Estimates from a network trained on simulations for known or invented materials (not first-principles results)

We ran ML-r2SCAN on Th3Al8C9N24 (P-1, no. 2) and found that its phonon contribution to the Helmholtz free energy (T = 298 K) is 91 meV/atom.
When NaLa2NiO6 (R-3, no. 148) is calculated with ML-r²SCAN+U, the phonon contribution to the Helmholtz free energy (T = 298 K) is 28 meV/atom.
We ran ML-r²SCAN+rVV10 on Ag2ZnSiSe4 (I-42m, no. 121) and found that its phonon contribution to the Helmholtz free energy (T = 298 K) is -41 meV/atom.
We ran ML-r2SCAN on S-phase MgCuAl2 and found that its phonon contribution to the Helmholtz free energy (T = 298 K) is 2 meV/atom.
We ran ML-r2SCAN on KNa5AlAs3 (Pna2_1, no. 33) and found that its phonon contribution to the Helmholtz free energy (T = 298 K) is -34 meV/atom.
When Cd7BAs15 (C2/c) is calculated with ML-r2SCAN, the phonon contribution to the Helmholtz free energy (T = 298 K) is -35 meV/atom.
We ran ML-r2SCAN on Ni4Pt9 (C2/m) and found that its phonon contribution to the Helmholtz free energy (T = 298 K) is -35 meV/atom.
When Ti5Ir3O (P63/mcm) is calculated with ML-r2SCAN, the phonon contribution to the Helmholtz free energy (T = 298 K) is -9 meV/atom.
When germanium disulfide (GeS2) (Ibam, no. 72) is calculated with ML-r²SCAN+rVV10, the phonon contribution to the Helmholtz free energy (T = 298 K) is -6 meV/atom.
We ran ML-r²SCAN+rVV10 on GaPSe3S (P1, no. 1) and found that its phonon contribution to the Helmholtz free energy (T = 298 K) is -15 meV/atom.
When HfMnZn2 (Pmm2, no. 25) is calculated with ML-r2SCAN, the phonon contribution to the Helmholtz free energy (T = 298 K) is -31 meV/atom.
When Sr3CuWO6 (C2/c, no. 15) is calculated with ML-r2SCAN, the phonon contribution to the Helmholtz free energy (T = 298 K) is 14 meV/atom.
When Ca3AlN3 (P6_3/m, no. 176) is calculated with ML-r2SCAN, the phonon contribution to the Helmholtz free energy (T = 298 K) is 38 meV/atom.
We ran ML-r2SCAN on Nb3W (Immm, no. 71) and found that its phonon contribution to the Helmholtz free energy (T = 298 K) is -23 meV/atom.
We ran ML-r2SCAN on Sr2Zn7F18 (P-1, no. 2) and found that its phonon contribution to the Helmholtz free energy (T = 298 K) is 7 meV/atom.
We ran ML-r2SCAN on Rb3NaLi2Cr3O12 (P-1) and found that its phonon contribution to the Helmholtz free energy (T = 298 K) is 27 meV/atom.
When LiSr2AlS4 (P21/m) is calculated with ML-r²SCAN+rVV10, the phonon contribution to the Helmholtz free energy (T = 298 K) is -4 meV/atom.
When In3SiSnPd (Pm-3m, no. 221) is calculated with ML-r2SCAN, the phonon contribution to the Helmholtz free energy (T = 298 K) is -59 meV/atom.
When MgHfN2 (I4_1/amd, no. 141) is calculated with ML-r2SCAN, the phonon contribution to the Helmholtz free energy (T = 298 K) is 44 meV/atom.
When TiGeSb2As2O6 (Pm, no. 6) is calculated with ML-r²SCAN+U, the phonon contribution to the Helmholtz free energy (T = 298 K) is 21 meV/atom.
We ran ML-r²SCAN+U on MnGa3O6 (C2/c, no. 15) and found that its phonon contribution to the Helmholtz free energy (T = 298 K) is 50 meV/atom.
When Ag5BiClF5 (P-1, no. 2) is calculated with ML-r2SCAN, the phonon contribution to the Helmholtz free energy (T = 298 K) is -43 meV/atom.
We ran ML-r²SCAN+U on Ba2Ra2Ga2CoBiO10 (P-1, no. 2) and found that its phonon contribution to the Helmholtz free energy (T = 298 K) is 4 meV/atom.
We ran ML-r²SCAN+U on BiWSnO6 (P4_2nm, no. 102) and found that its phonon contribution to the Helmholtz free energy (T = 298 K) is 30 meV/atom.
When Cs2PtI2Br4 (I4/mmm, no. 139) is calculated with ML-r²SCAN+rVV10, the phonon contribution to the Helmholtz free energy (T = 298 K) is -76 meV/atom.
We ran ML-r²SCAN+rVV10 on K3SbOS3 (R3c, no. 161) and found that its phonon contribution to the Helmholtz free energy (T = 298 K) is -22 meV/atom.
We ran ML-r2SCAN on Cd3HgGe4P8 (I-4, no. 82) and found that its phonon contribution to the Helmholtz free energy (T = 298 K) is -9 meV/atom.
We ran ML-r2SCAN on Mn2O(PO4)2 (P-1, no. 2) and found that its phonon contribution to the Helmholtz free energy (T = 298 K) is 74 meV/atom.
We ran ML-r2SCAN on Pb2In2S5 (Cmcm, no. 63) and found that its phonon contribution to the Helmholtz free energy (T = 298 K) is -38 meV/atom.
When Cu3In2(AsO4)4 (P21/c) is calculated with ML-r2SCAN, the phonon contribution to the Helmholtz free energy (T = 298 K) is 44 meV/atom.
When ScRhN2O6 (R-3c, no. 167) is calculated with ML-r2SCAN, the phonon contribution to the Helmholtz free energy (T = 298 K) is 71 meV/atom.
We ran ML-r2SCAN on SrPb(GdO3)2 (P-1) and found that its phonon contribution to the Helmholtz free energy (T = 298 K) is 14 meV/atom.